A fitted model's guesses for real and hypothetical materials (not calculations)

compound	symmetry	system	theory	surface energy [J/m2]
Ni2BeSi2	P4/mmm	(101) surface	ML-r²SCAN+rVV10	1.71